Machine-learning estimates for known or invented materials (not calculations)

ML-DFT (r2SCAN) run on Pr2HSe2F [P-6m2, no. 187] finished: formation energy with spin-orbit coupling = -2.43 eV/atom
ML-DFT (r2SCAN) run on intermetallic Au6PtGa5 [Cmmm, no. 65] finished: formation energy with spin-orbit coupling = -0.15 eV/atom